Output of a DFT surrogate for known or invented materials (not calculations)

glassy boron-carbon-nitrogen (25 at.% B, 11 at.% C and 64 at.% N, ρ = 1.925 g/cm³); ML-DFT-r2SCAN (remark: a learned potential made the glass); static dielectric constant 5.00
fcc Ag(100)/cubic YSe(100); ML-r2SCAN+rVV10 (remark: this method failed a lab check); work of separation 1.35 J/m²
glassy Ta₂₆.₅La₂.₉O₇₀.₆; ML-r2SCAN+rVV10 (remark: a learned potential made the glass); density 7.44 g/cm³
amorphous Ge40As8Se52; ML-r2SCAN+rVV10 (remark: a learned potential made the glass); formation energy -0.13 eV/atom
glassy Al₃₅.₅B₇.₈O₄₀.₃N₁₆.₄; ML-r2SCAN with HSE06's shift (remark: a learned potential made the glass; this method failed a lab check); predicted Tauc gap 5.00 eV
Mg₅Zn₂NiO₈ (No. 123); ML-r2SCAN+U; electron effective mass 0.46 electron masses
Au(111) coating on C-ended W₂C(110); ML-r2SCAN+rVV10 (remark: this method failed a lab check); work of separation 2.20 J/m²
crystalline V₃AlN₄/a-ZrO₂ gate stack; ML-DFT-r2SCAN (remark: a learned potential made the glass); unrelaxed work of separation 2.12 J/m²
PbSb₄Te₇ (No. 164); ML-DFT-HSE06; predicted band gap 0.46 eV
hafnium molybdate (No. 15), Hᵢ defect; ML-DFT-HSE06 (remark: further charges may be stable); transition level above valence band (+1/0) 3.27 eV
SrZr0.5Ti0.5O3/BaZrO3 on Ba0.5Pb0.5TiO3(001); an ML model of a dielectric-dependent hybrid with spin–orbit coupling (remark: this method failed a lab check); electron barrier from the first layer into the second 0.46 eV
monolayer ZrNCl on PdBi2; ML-r2SCAN+rVV10; unrelaxed work of separation 0.29 J/m²